ML-HSE predicts that a-As0.16Te0.76Se0.08 (remark: a learned potential made the glass) has an estimated band gap Eg excluding band-tail states of 1.2 eV.
ML-r2SCAN+rVV10 gives a (010)-oriented SrLa3Si4 surface (No. 44) a work function of 2.4 eV.
ML-r2SCAN+rVV10 gives InGaP2(001) [P-4m2] [zincblende (100)] deposited on Ba2Nb5O9(001) [P4/mmm] (remark: this method failed a lab check) an ideal work of separation (W_sep) of 1.3 J/m^2.
ML-r2SCAN+rVV10 predicts that 1L ZrS3 contacted by RuAl(110) has an unrelaxed interfacial cleavage energy of 3.3 J/m^2.